Output of a DFT surrogate for materials that may not exist (not calculations):

[ML-RPBE] (0 0 1)-oriented Ca2HfB4 surface [C2/m, no. 12]: DFT-RPBE OH adsorption energy = -1.94 eV
[ML-r²SCAN] LaSi2 on ZnO(10-10): specific interfacial energy = -2.70 J m⁻²
[ML-r²SCAN] a-Si-Al-Y-Ta-O-N (cation ratio Si:Al:Y:Ta = 70:19:7:4, N/(N+O) = 0.23) (remark: a learned potential made the glass): per-atom formation energy = -2.51 eV atom⁻¹
[ML-HSE06] Ba4Sb6O19 [I23, no. 197]: estimated band-gap energy = 2.61 eV
[ML-r²SCAN] (0 0 1)-oriented NaLa2Ir3AlGe3 surface [P-4m2, no. 115]: r²SCAN adsorption energy of S = -2.32 eV
[ML-r2SCAN+rVV10] PtW [P-3m1, no. 164]: ħω_p = 5.96 eV
[ML-r2SCAN+rVV10] (2 1 1)-oriented PbO2 surface [Pa-3, no. 205]: surface energy γ = 1.03 J m⁻²
[ML-r²SCAN] Lu6RhN4 [I4/mmm], (301) surface: electron work function = 2.81 eV